Estimates only: a machine-learned model predicted what each named method would give, and no value below is a calculation or measurement. Some random noise has been added.

For the binding energy Eb (isolated defects minus complex) for neutral pair from neutral constituents of the La-C pair (La_Ga–C_i) in CuAu-type GaInAs2 (an ordered alloy), ML-estimated hybrid DFT (HSE06) yields 0.72 eV.
With exchange and correlation described by ML-estimated hybrid DFT (HSE06), the binding energy for neutral pair from neutral constituents (positive means attraction) for a complex of interstitial Zn and a Zr-on-La substitution in A-lanthanum sesquioxide is 0.52 eV.
For a pair made of a Se-for-As substitution and a Na interstitial defect in cubic BAs (F-43m, No. 216), we find the ML-estimated hybrid DFT (HSE06) pairing energy (positive = bound) for neutral defects to be about 0.5 eV.
The ML-estimated hybrid DFT (HSE06) prediction for the E_bind (positive = bound) for neutral pair from neutral constituents of the complex formed by substitutional C on the F site and substitutional Ba on the Ca site in cubic CaF2 (Fm-3m) is about 0.2 eV.
ML-estimated hybrid DFT (HSE06) | S on O's site next to interstitial Cu in rutile TiO2 (P42/mnm) | pairing energy (neutral pair from neutral constituents, energy released on pairing) | 0.3 eV
At the ML-estimated hybrid DFT (HSE06) level, the binding energy of the complex for neutral pair from neutral constituents (isolated defects minus complex) for H on O's site next to interstitial Nb in α-quartz SiO2 (P3221) is 2.84 eV.
Estimated E_bind (energy released on pairing) for neutral pair from neutral constituents for interstitial Li next to interstitial O in 2H-MoS2 (P63/mmc) (ML-estimated hybrid DFT (HSE06)): 1.21 eV.
